Estimates for ideal, clean interfaces

Task: estimate the ML-predicted r²SCAN+rVV10 result for P42/mnm CoF2(100)/Fm-3m SrS(100).
Answer: interfacial work of separation 0.7 J/m^2

Q: What does ML-predicted r²SCAN+rVV10 give for Fm-3m Pt(100)/C2/m MgV2O6(001) (remark: this method failed a lab check: work of separation)?
A: The interfacial work of separation is 1.1 J/m^2.